| crystal | space group | method | shear modulus G [GPa] |
|---|---|---|---|
| CuMnCoO6 | P42nm, tetragonal | ML-r2SCAN+U | 99 |
| Ni4AuN | C2/c | ML-r2SCAN meta-GGA | 58 |
| Si3As2Se3 | P2/c, monoclinic | ML-r2SCAN+rVV10 | 15.9 |
| Sc4SiAsS2 | P2/m, monoclinic | ML-r2SCAN meta-GGA | 63 |